Rough figures, taken from calculations and perturbed at random.

System: F on O's site next to Sr on Hf's site in HfO2 (Pca21); functional: approximate PBE0; (-1/-3) defect level above the top of the valence band: 6.02 eV.
The short answer is that the approximate r2SCAN meta-GGA lowest obtained energy ΔE<sub>min</sub> at 4.18 Å defect spacing and charge +2, measured from the closest-pair configuration for Al on Sc's site next to a vacancy of O in cubic Sc2O3 (Ia-3) is about 0.74 eV.
Approximate r2SCAN+rVV10 with HSE06 band edges predicts the E<sub>v</sub>(film) - E<sub>v</sub>(substrate) for I-42d SiO<sub>2</sub>(110) on P2/c ScTaO<sub>4</sub>(010) to be about -0.7 eV.
With exchange and correlation described by approximate HSE06 hybrid DFT, the migration energy in the (0 0 1) plane for Sb migration by the interstitial mechanism in YOF (R-3m, rhombohedral, charge -1) (remark: In r2SCAN the search met a form with two or more host atoms on other elements' sites, 1.8 eV under the path's top) is 1.82 eV.
The table lists the approximate r2SCAN meta-GGA metastable (0/-1) defect level above the top of the valence band for Ga substituting for Hf adjacent to Y substituting for Zr in Hf1 O4 Zr1 (No. 7, alloy in an ordered configuration) as about 0.54 eV.
Entry for Cl substituting for O adjacent to Ga substituting for Al in α-Al<sub>2</sub>O<sub>3</sub> (No. 167): approximate HSE06 hybrid DFT metastable (+1/0) defect level below the bottom of the conduction band = about 0.9 eV.
Within approximate r2SCAN meta-GGA, the (+6/+3) defect level above the top of the valence band for C substituting for O adjacent to Mo substituting for In in bixbyite In<sub>2</sub>O<sub>3</sub> (remark: C_O–Mo_In(+6) has rearranged away from the named sites; C_O–Mo_In(+6) may not be converged; the host may rearrange around C_O–Mo_In(+6); a level of C_O–Mo_In may be missing) comes to about 0.31 eV.
If you need the (+1/-1) defect level above the top of the valence band for N on O's site in HfZrO4 (Pc, an ordered alloy), approximate HSE06 hybrid DFT gives 1.9 eV.
For Mg on Si's site next to Zr on Si's site in alpha-quartz SiO2 (P3221), approximate HSE06 hybrid DFT gives the association energy for Fermi level at the conduction band minimum (> 0 is attractive) as about 0.0 eV.
The value we adopt for the approximate r2SCAN+rVV10 with HSE06 band edges φ<sub>Bn</sub> of P63/mcm Zr5Si3(10-10) on P63/mmc WS2(0001) (remark: this method failed a lab check: a barrier's change between two metals on one substrate) is about 0.64 eV.
Applied to crystalline Cu on amorphous Al2O3 with 2 O/nm² between them (remark: a learned potential made the glass), approximate r2SCAN meta-GGA gives the W<sub>sep</sub> (unrelaxed) as 2.02 J/m2.
Result for B substituting for Ga adjacent to O substituting for N in wurtzite GaN (No. 186), approximate HSE06 hybrid DFT level, association energy for neutral pair from neutral constituents (> 0 is attractive): 0.50 eV.
